| Compound | Symmetry | Theory | Remark | Result |
|---|---|---|---|---|
| silver niobate | No. 85 | ML-r²SCAN+U | - | compression modulus 77 GPa |
| film of YCuS2(100) on RbLaO2(0001), coincidence cell 3 | - | ML-r²SCAN+rVV10 with HSE06 band edges | - | barrier height for holes going from YCuS2 to RbLaO2 -1.82 eV |
| (110)-oriented BiHoAl2O6 surface | No. 15 | ML-DFT (r2SCAN) | - | surface energy 1.00 J/m^2 |
| glassy SiTaOx (Si:Ta = 58:42) | - | ML-r²SCAN with HSE06's shift | a learned potential made the glass; this method failed a lab check | predicted E_g (Tauc) 5.18 eV |
| glassy Sc–Sb–Te–Se (12 at.% Sc, 10 at.% Sb, 58 at.% Te and 20 at.% Se) | - | ML-hybrid DFT (HSE06) | a learned potential made the glass | predicted band gap (tail states excluded) 1.41 eV |
| (010)-oriented ZrGe4Ir surface | No. 65 | ML-DFT (r2SCAN) | - | surface energy 0.88 J/m^2 |
| URh3Al2 | P4/mmm | ML-DFT (r2SCAN) | - | enthalpy of formation -0.92 eV per atom |
| In0.4375Al0.0625Ga0.5As/Al0.875Ga0.125As on Ge(110) | - | ML-HSE06+SOC | this method failed a lab check | barrier height for electrons going from In0.4375Al0.0625Ga0.5As to Al0.875Ga0.125As 0.35 eV |